Rough figures, taken from calculations and perturbed at random

approximate HSE06 run on zinc-blende GaAs (F-43m), complex of N on the As site and Se substituting for As finished: binding energy for E_F pinned at mid-gap = 0.12 eV
approximate HSE06 run on ferroelectric orthorhombic HfO2, nearest-neighbor pair of a vacant O site and a missing Hf atom (remark: v_Hf(-4) may not be converged; v_Hf can rearrange into a lower defect) finished: complex binding energy, v_Hf(-4) + v_O(+1) → v_Hf–v_O(-3) = 1.72 eV
approximate HSE06 run on α-quartz SiO2, Al substituting for Si adjacent to substitutional C on the Si site finished: fixed-charge binding energy (q = -1) = 0.62 eV
approximate HSE06 run on alpha-GaN, B on the Ga site beside As substituting for N (remark: As_N–B_Ga(+4) may not be converged) finished: complex binding energy with E_F at the valence band's top = 1.87 eV
approximate HSE06 run on monoclinic ZrO2 (P21/c), complex of lanthanum substituting for zirconium and yttrium substituting for zirconium finished: energy gain upon La_Zr(-1) + Y_Zr(-1) → La_Zr–Y_Zr(-2) = -0.38 eV
approximate HSE06 run on Hf0.5Zr0.5O2 in hafnia's polar orthorhombic form, with Hf and Zr in alternate (001) planes, substitutional La on the Hf site next to one H atom in an interstitial position (remark: the host may rearrange around La_Hf–H_i(+2); the host may rearrange around La_Hf(+1)) finished: energy gain upon La_Hf(+1) + H_i(+1) → La_Hf–H_i(+2) = -0.05 eV
approximate HSE06 run on 4H-SiC, F_i-O_i complex finished: energy released by the reaction F_i(+1) + O_i(0) → F_i–O_i(+1) = 1.33 eV